Rough figures, taken from calculations and perturbed at random

Within approximate r2SCAN, Br in interstitial configuration with charge +1 in zinc-blende BAs is found to have an activation energy for migration (in all three dimensions) of 0.92 eV.
Mo_int [+6] in rhombohedral LiTaO3 was studied in approximate r2SCAN (remark: In r2SCAN the search met a form with two or more host atoms on other elements' sites, 2.7 eV under the path's top; The lowest form's or the saddle's largest moves, in the smaller cell and then in HSE06, add up to over 0.8 Å, so HSE06's value is less sure), where its kinetic barrier to long-range diffusion (within the (0 0 1) plane) equals 4.34 eV.
Interstitially diffusing He carrying total charge 0 in Ga2O3 (β-phase) was studied in approximate HSE06, where its energy barrier for diffusion (excluding formation) (along [0 1 0]) equals 0.59 eV.
Within approximate r2SCAN, Pd atom at an interstitial site [0] in InGaAs2 (ordered zinc-blende) is found to have an activation energy for migration (within the (0 0 1) plane) of 0.43 eV.
Within approximate r2SCAN, the -3 state of the Ta_Ti–V_Ti complex in TiO2 (P42/mnm) (rutile) is found to have a kinetic barrier to long-range diffusion (along [0 0 1]) of 1.77 eV.
The Ga interstitial in the +1 charge state in Si2N2O (orthorhombic) was studied in approximate r2SCAN, where its energy barrier for diffusion (excluding formation) (along [0 0 1]) equals 0.66 eV.
Cl_O bound to a nearest-neighbour O vacancy with charge +3 in ZrSiO4 (I41/amd) (zircon-type) was studied in approximate r2SCAN, where its kinetic barrier to long-range diffusion (in all three dimensions) equals 3.63 eV.
Within approximate r2SCAN, O migration by the vacancy mechanism in Si (Fd-3m) (diamond-cubic, on Si's site, paired with a vacancy of Si, charge 0, unpaired electrons: 2) (remark: If the spin changes on the way, to 0 unpaired electrons, the barrier in r2SCAN could be as low as 1.97 eV; If the spin changes on the way, to 0 unpaired electrons, the barrier in HSE06 could be as low as 2.16 eV; In r2SCAN, in the smaller cell, this record's own spin lies at only 1.89 eV at the highest saddle of the path with 0 unpaired electrons) is found to have an energy barrier for diffusion (excluding formation) (in all three dimensions) of 2.43 eV.
Within approximate r2SCAN, Al_Ta + V_Ta complex in TaC (Fm-3m) (rock-salt) (remark: The lowest form has the vacancy as far from the guest as the definition allows, so they may repel, and be kept together only by the definition) is found to have a rate-limiting migration barrier (in all three dimensions) of 5.27 eV.
Within approximate r2SCAN, migration of interstitial Al in In2O3 (Ia-3) (bixbyite, charge +3) is found to have a hopping barrier for long-range diffusion (in all three dimensions) of 1.49 eV.
Within approximate r2SCAN, Al interstitial with charge +3 in zinc-blende ZnSe (remark: In r2SCAN a form with the displaced host atom further from the guest, or the host further rearranged, lies up to 0.2 eV below the lowest compact form) is found to have a migration barrier (in all three dimensions) of 1.42 eV.
Within approximate r2SCAN, diffusing Ca interstitials carrying total charge +2 in SrTiO3 (I4/mcm) (tetragonal) is found to have a migration barrier (in all three dimensions) of 1.43 eV.
Ar in interstitial configuration carrying total charge 0 in Ge (diamond-cubic) was studied in approximate HSE06, where its long-range migration barrier (in all three dimensions) equals 1.23 eV.
Within approximate HSE06, the 0 state of C_i in zinc-blende InP (unpaired electrons: 2) (remark: If the spin changes on the way, to 0 unpaired electrons, the barrier in r2SCAN could be as low as 1.05 eV; If the spin changes on the way, to 0 unpaired electrons, the barrier in HSE06 could be as low as 1.12 eV) is found to have a migration barrier (in all three dimensions) of 1.05 eV.
Within approximate r2SCAN, Ga substituting Ge and migrating via a Ge vacancy, q = -5 in GeO2 (rutile) (remark: The guest and the vacancy have formal charges of one sign, so they may repel, and be kept together only by the definition) is found to have a kinetic barrier to long-range diffusion (along [1 -1 0]) of 1.87 eV.
Within approximate r2SCAN, the interstitial Li atom with charge +1 in BN (hexagonal) is found to have an energy barrier for diffusion (excluding formation) (within the (0 0 1) plane) of 0.49 eV.
Within approximate HSE06, interstitial B diffusion in ZnS (F-43m) (zinc-blende, charge -1) is found to have a hopping barrier for long-range diffusion (in all three dimensions) of 0.78 eV.